# Values estimated by a neural network for known or invented materials

Ga<sub>3</sub>PtPa<sub>2</sub> (#69) was studied in ML-r2SCAN, where its interband ε2 (1.25 eV) equals 32.8.

Au<sub>2</sub>Ag<sub>4</sub>La<sub>3</sub> (#12) was studied in ML-r2SCAN, where its interband ε2 (1.25 eV) equals 28.6.

NbPo<sub>6</sub>Ge<sub>6</sub> (#191) was studied in ML-r2SCAN, where its interband ε2 (1.25 eV) equals 35.2.

Within ML-r2SCAN, IrAgSi<sub>2</sub> (#62) is found to have an interband ε2 (1.25 eV) of 16.7.

Within ML-r2SCAN, Pu2N3Si (Pmm2) is found to have an interband ε2 (1.25 eV) of 11.0.

tetragonal C1 Ir1 V2 Zn1 (P4/mmm, tetragonal) was studied in ML-r2SCAN, where its interband ε2 (1.25 eV) equals 31.5.

Within ML-r2SCAN, RhPdCo<sub>3</sub>LaCa (#12) is found to have an interband ε2 (1.25 eV) of 30.9.

Within ML-r2SCAN, Ni<sub>6</sub>CrTi (#187) is found to have an interband ε2 (1.25 eV) of 44.9.